These calculated values have been blurred a little, so none is exact

crystal & space group & case & functional & transition level above valence band (0/-1) [eV] \\
\hline
beta-Ga2O3 & C2/m & Zn replacing a Ga atom & approximate HSE06 & 0.97 \\